Machine-learning estimates, not calculations

compound  functional  remark  W_sep [J/m2]
P4/mmm NbIr(110) on Im-3m Mo(111)  estimated r²SCAN+rVV10  -  4.85
Pa-3 PdSb2(110) on I41/amd ScVO4(101)  estimated r²SCAN+rVV10  this method failed a lab check: work of separation  0.73
bcc Mo(111)/trigonal Se(10-10)  estimated r²SCAN+rVV10  this method failed a lab check: work of separation  3.59
α-Ti3AlC2(0001)/hexagonal Ti(10-11)  estimated r²SCAN+rVV10  -  4.23
Cd(0001) on Ca-terminated CaSnO3(010)  estimated r²SCAN+rVV10  this method failed a lab check: a work of adhesion's change between two substrates  0.72
tetragonal Ba2SnO4(001)/cubic Li2S(111)  estimated r²SCAN+rVV10  -  0.67
cubic LaMg2(100)/rhombohedral RbNdS2(10-14)  estimated r²SCAN+rVV10  this method failed a lab check: work of separation  0.88
trigonal NiTe2(0001)/hexagonal Ti5Si3(10-10)  estimated r²SCAN+rVV10  -  2.46
rhombohedral LiPb(10-11)/TaN(10-10) (P-6m2)  estimated r²SCAN+rVV10  -  1.51
hexagonal Hf(0001)/D022 NbGa3(101)  estimated r²SCAN+rVV10  -  3.64
P63/mmc Hf(0001) on P63/mmc RhTe(10-11)  estimated r²SCAN+rVV10  -  3.73
tetragonal SnO(001)/cubic MnO(100)  estimated r²SCAN+rVV10  -  0.5
fcc Pt(111)/cubic TiPtGe(100)  estimated r²SCAN+rVV10  this method failed a lab check: work of separation  4.01
orthorhombic Ru2Si(100)/rhombohedral SbI3(01-12)  estimated r²SCAN+rVV10  this method failed a lab check: work of separation  2.53
cubic K2PtCl6(111)/rhombohedral CuInO2(01-12)  estimated r²SCAN+rVV10  -  0.71
pyrite-type RuTe2(100)/cubic C(110)  estimated r²SCAN+rVV10  -  1.44
rock-salt KF(100)/tetragonal BiOF(001)  estimated r²SCAN+rVV10  -  0.52
fcc Cu(111)/hcp Tl(0001)  estimated r²SCAN+rVV10  -  1.8
monoclinic B4C(010)/cubic RbF(100)  estimated r²SCAN+rVV10  -  0.28
bcc Cr(110)/rock-salt ErAs(100)  estimated r²SCAN+rVV10  -  2.35
P63/mmc TiSe(10-10) on Immm Nb3B4(001)  estimated r²SCAN+rVV10  -  2.35
bcc W(111)/δ-Ni2Si(100)  estimated r²SCAN+rVV10  -  5.44
P4/mmm K2PdCl4(111) on Immm Sr2PdO3(001)  estimated r²SCAN+rVV10  -  0.33
β-Ta2N(0001)/orthorhombic Cu2GeTe3(121)  estimated r²SCAN+rVV10  -  3.26